Estimates, from a fitted model

For each compound: ML-estimated a-axis length [Å]; ML-estimated energy of formation [eV/atom]; ML-estimated thermal conductivity [W/mK]; ML-estimated bulk modulus [GPa]; ML-estimated highest phonon frequency ω_max [cm⁻¹]
HfZrSb (I4/mmm) | 4.006 -0.77 15 110 234
PtAg2Gd (Fm-3m) | 6.47 -0.49 27 110 162
Zr2N3 (P-3m1) | 5.142 -1.7 8 220 717
Os4In12Co5Ho5Si6 (P4/mmm) | 7.78 -0.43 10 120 372
Ca5In4Bi5 (P4nc) | 7.49 -0.62 11 38 182
PdAuZn2 (Pm-3m) | 3.979 -0.42 90 140 186
In13Cs (Fm-3c) | 12.18 -0.09 18 33 147
BeBa2O2Cl2 (I4/mmm) | 4.577 -3.0 1.5 53 853
NiBa2Ge2O7 (P-421m) | 8.11 -2.4 2.5 90 857
Cu0.9Au0.1AlS2 (I-42d) | 5.502 -1.0 2.2 100 459
Ce2Ge4.58Al0.5O3.5N1.42 (P-421m) | 6.96 -1.7 2.7 100 747
V0.48Mo0.52N0.55 (Fm-3m) | 3.817 -0.74 34 320 626
TmPO (P4/nmm) | 3.765 -2.6 5.6 120 585
Ru25Ba6S27 (Pm-3m) | 8.00 -0.78 2.1 90 391
Nb2Tl3I9 (P63/mmc) | 6.83 -0.63 0.52 17 200
ScAsO4 (I41/amd) | 6.81 -2.6 10 170 924
V2.5Mo0.5Mg (Pm-3n) | 7.18 0.03 10 130 364
Pb0.36Sr0.64Zr0.475Ti0.525O3 (Pm-3m) | 3.842 -3.2 2.1 140 765
ErAgS2 (R-3m) | 4.144 -1.5 1.2 65 285
BaSnGe2.92Si0.08O9 (P-6c2) | 7.06 -2.2 2.8 100 943
NiBF5 (P4/n) | 6.012 -2.7 3.5 36 1074
Pt0.3Co1.7B (I4/mcm) | 6.130 -0.26 14 250 583
Fe6Si7Ni16 (Fm-3m) | 9.32 -0.43 9 190 382
NiTi2MgS6 (R-3) | 5.880 -1.3 1.5 68 396